Estimated by a model fitted to DFT

{"formula": "R-3m LiPb(11-20) on Fm-3m Co2MnAl(110)", "xc": "ML-estimated r²SCAN+rVV10", "W_sep [J/m²]": 1.9}
{"formula": "hexagonal SrCuAs (10-10) on an orthorhombic antimony selenide (100) substrate", "xc": "ML-estimated r²SCAN+rVV10", "W_sep [J/m²]": 0.55}
{"formula": "face-centered cubic lead (110) on an orthorhombic Ag2BaSnS4 (001) substrate", "xc": "ML-estimated r²SCAN+rVV10", "remark": "this method failed a lab check: work of separation", "W_sep [J/m²]": 0.47}
{"formula": "titanium disilicide (010) (Fddd) on a body-centered cubic tantalum (110) substrate", "xc": "ML-estimated r²SCAN+rVV10", "W_sep [J/m²]": 4.12}
{"formula": "cubic ZrRu (100) on a hexagonal niobium disilicide (10-10) substrate", "xc": "ML-estimated r²SCAN+rVV10", "W_sep [J/m²]": 5}
{"formula": "Pm-3m ZrRh3(100) on R-3m PtTe(0001)", "xc": "ML-estimated r²SCAN+rVV10", "W_sep [J/m²]": 2.39}
{"formula": "Im-3m W(111) on R-3c Ga2O3(0001)", "xc": "ML-estimated r²SCAN+rVV10", "remark": "this method failed a lab check: work of separation", "W_sep [J/m²]": 2.54}
{"formula": "lead (001)/niobium pentoxide (111) (B-type pentoxide type) interface", "xc": "ML-estimated r²SCAN+rVV10", "remark": "this method failed a lab check: a work of adhesion's change between two substrates", "W_sep [J/m²]": 0.42}
{"formula": "tetragonal barium titanate (100) on a B1 lithium hydride (100) substrate", "xc": "ML-estimated r²SCAN+rVV10", "W_sep [J/m²]": 1.56}
{"formula": "Fm-3m Rh(110) on R-3 La4Ti3O12(10-14)", "xc": "ML-estimated r²SCAN+rVV10", "remark": "this method failed a lab check: work of separation", "W_sep [J/m²]": 1.33}
{"formula": "cubic ZrRu (110) on a cubic zirconium carbide (100) substrate", "xc": "ML-estimated r²SCAN+rVV10", "W_sep [J/m²]": 2.83}
{"formula": "Pb(111) on Ta2O5(100) (B-type pentoxide structure)", "xc": "ML-estimated r²SCAN+rVV10", "remark": "this method failed a lab check: a work of adhesion's change between two substrates", "W_sep [J/m²]": 0.41}
{"formula": "P21/c Sr2B2O5(001) on R3c BiAlO3(11-20)", "xc": "ML-estimated r²SCAN+rVV10", "W_sep [J/m²]": 1.39}
{"formula": "monoclinic Nb2Se3 (10-1) on a hexagonal niobium nitride (10-10) substrate", "xc": "ML-estimated r²SCAN+rVV10", "W_sep [J/m²]": 0.44}
{"formula": "B2 TmTl (111) on a rhombohedral alumina (01-12) substrate", "xc": "ML-estimated r²SCAN+rVV10", "remark": "this method failed a lab check: work of separation", "W_sep [J/m²]": 1.68}
{"formula": "cubic BaMoO3 (110) on a tetragonal niobium arsenide (001) substrate", "xc": "ML-estimated r²SCAN+rVV10", "W_sep [J/m²]": 2.71}